Machine-learning estimates, not calculations

α-Al2O3, Cu interstitial in the first coordination shell of C occupying one Al site
functional: surrogate HSE06
remark: shallow levels aren't counted
+1/0 thermodynamic level (from VBM): 4.16 eV

monoclinic HfO2, Ba-on-Hf substitution and the Mn interstitial side by side
functional: ML-estimated HSE06
remark: shallow levels aren't counted
transition level for +2/+1 relative to the VBM: 1.81 eV